Q: What does ML-r2SCAN with HSE06 band edges give for a vacancy on the Ba sublattice (VBa) in Ba4Nb2O9 (P63/m, #176) (under the most favorable growth conditions for the defect) (remark: further charges may be stable)?
A: The E_form (E_F at midgap) is 0.59 eV.

Task: estimate the ML-r2SCAN with HSE06 band edges result for Cl replacing O (ClO) in Ba4B2ON4 (Cmce, #64) (under the most favorable growth conditions for the defect) (remark: further charges may be stable).
Answer: E_form (E_F at midgap) 0.04 eV